# Estimates from a network trained on simulations for possibly hypothetical materials

- Mg2CdO3 (space group #44): ML-r2SCAN meta-GGA mean lattice thermal conductivity with one isotope of each element at 300 K by the Boltzmann equation in r2SCAN 23 W/(m K)